A fitted model's guesses for real and hypothetical materials

Mn2GaCr3S8 (P-1, #2) by ML-DFT (r2SCAN) (remark: without LO-TO splitting) → highest zone-center phonon 362 cm⁻¹
MgCdSb4 (F222) by ML-r²SCAN+rVV10 (remark: without LO-TO splitting) → highest zone-center phonon 241 cm⁻¹
Mn3Fe2Ge3O12 garnet by ML-r²SCAN+U (remark: without LO-TO splitting) → highest zone-center phonon 846 cm⁻¹
Rb2Ba3AgMoAs2O14 (C2/m) by ML-DFT (r2SCAN) (remark: without LO-TO splitting) → highest zone-center phonon 891 cm⁻¹
Si(SeO4)2 (C2/m) by ML-r²SCAN+rVV10 (remark: without LO-TO splitting) → highest zone-center phonon 1093 cm⁻¹
C18H20N4O6 (P-1) by ML-DFT (r2SCAN) (remark: without LO-TO splitting) → highest zone-center phonon 3252 cm⁻¹
NiSb2Se4 (C2/m, #12) by ML-r²SCAN+rVV10 (remark: without LO-TO splitting) → highest zone-center phonon 235 cm⁻¹
La7YMnO6 (P-1) by ML-DFT (r2SCAN) (remark: without LO-TO splitting) → highest zone-center phonon 373 cm⁻¹
Sr3(GaO3)2 (R-3c, #167) by ML-DFT (r2SCAN) (remark: without LO-TO splitting) → highest zone-center phonon 720 cm⁻¹
Co2Eu2O5 (P-1, #2) by ML-r²SCAN+U (remark: without LO-TO splitting) → highest zone-center phonon 593 cm⁻¹
SrTiO3 (P2/c) by ML-DFT (r2SCAN) (remark: without LO-TO splitting) → highest zone-center phonon 865 cm⁻¹
Ba3Rh2ZrO9 (P-62m) by ML-DFT (r2SCAN) (remark: without LO-TO splitting) → highest zone-center phonon 733 cm⁻¹
Mg3Tl8Zn9O16 (P-4) by ML-r²SCAN+rVV10 (remark: without LO-TO splitting) → highest zone-center phonon 667 cm⁻¹
Y2H2SeF2 (P21, #4) by ML-DFT (r2SCAN) (remark: without LO-TO splitting) → highest zone-center phonon 1222 cm⁻¹
Cu6TaNbSe8 (F-43m, #216) by ML-r²SCAN+rVV10 (remark: without LO-TO splitting) → highest zone-center phonon 326 cm⁻¹
Sr4AsSbO (P21/m) by ML-r²SCAN+rVV10 (remark: without LO-TO splitting) → highest zone-center phonon 377 cm⁻¹
ZrZn2 (Imma, #74) by ML-DFT (r2SCAN) (remark: without LO-TO splitting) → highest zone-center phonon 254 cm⁻¹
ZrIrGa (P-1, #2) by ML-DFT (r2SCAN) (remark: without LO-TO splitting) → highest zone-center phonon 249 cm⁻¹
sodium metavanadate (P21/c, #14) by ML-DFT (r2SCAN) (remark: without LO-TO splitting) → highest zone-center phonon 997 cm⁻¹
ScC2S6 (R3) by ML-r²SCAN+rVV10 (remark: without LO-TO splitting) → highest zone-center phonon 980 cm⁻¹
GaTlVF6 (P312, #149) by ML-r²SCAN+U (remark: without LO-TO splitting) → highest zone-center phonon 518 cm⁻¹
LiVO3 (R3c) by ML-DFT (r2SCAN) (remark: without LO-TO splitting) → highest zone-center phonon 924 cm⁻¹
RbPO2S (P-1, #2) by ML-r²SCAN+rVV10 (remark: without LO-TO splitting) → highest zone-center phonon 1220 cm⁻¹
Sc3CuTeP2Se8 (P4mm, #99) by ML-r²SCAN+rVV10 (remark: without LO-TO splitting) → highest zone-center phonon 423 cm⁻¹
hafnium germanate (I41/amd, #141) by ML-PBE0 (remark: without LO-TO splitting) → highest zone-center phonon 910 cm⁻¹
MgSnBi2As2O10 (Cc) by ML-DFT (r2SCAN) (remark: without LO-TO splitting) → highest zone-center phonon 833 cm⁻¹
KNiO4 (I41/a) by ML-PBEsol+U (remark: without LO-TO splitting) → highest zone-center phonon 968 cm⁻¹
Mn3FeS4 (P-43m, #215) by ML-HSEsol (remark: without LO-TO splitting) → highest zone-center phonon 324 cm⁻¹
CaEu2(AsO4)2(OH)2 (P21/c, #14) by ML-r²SCAN+U (remark: without LO-TO splitting) → highest zone-center phonon 3616 cm⁻¹
NbCu2O2(AsO4) (Pnma) by ML-DFT (r2SCAN) (remark: without LO-TO splitting) → highest zone-center phonon 930 cm⁻¹
HfGa2Co3C3 (F-43m, #216) by ML-DFT (r2SCAN) (remark: without LO-TO splitting) → highest zone-center phonon 902 cm⁻¹
In4O7 (C2, #5) by ML-DFT (r2SCAN) (remark: without LO-TO splitting) → highest zone-center phonon 757 cm⁻¹